A fitted model's guesses for possibly hypothetical materials

We ran ML-r2SCAN meta-GGA on orthorhombic BaP2O6 in Pnma, No. 62 and found that its average ħω_LO is 46 meV. We ran ML-r2SCAN meta-GGA on hexagonal Er3NiSnS7 in P6_3, No. 173 and found that its average ħω_LO is 31 meV.